* Ni (001) deposited on BN (110) (zinc blende type): ML-r2SCAN+rVV10 (remark: this method failed a lab check) work of separation W_sep 2.3 J m⁻²
* Pd (111) deposited on Sr-terminated orthorhombic perovskite-type SrHfO₃ (010): ML-r2SCAN+rVV10 (remark: this method failed a lab check) work of separation W_sep 1.1 J m⁻²
* Mg (0001) deposited on Ti-terminated 211 MAX-type Ti₂GaC (0001): ML-r2SCAN+rVV10 (remark: this method failed a lab check) work of separation W_sep 2.7 J m⁻²
* Ir (001) deposited on lithium niobate-type LiNbO₃ (112̄0): ML-r2SCAN+rVV10 (remark: this method failed a lab check) work of separation W_sep 1.6 J m⁻²